formula; functional; remark; electron barrier from the first layer into the second [eV]
interface of BaTiO₃ with SrHfₓSn₁₋ₓO₃ (x = 0.25) (substrate: NdScO₃(001)); an ML model of a dielectric-dependent hybrid+SOC; this method failed a lab check; 1.3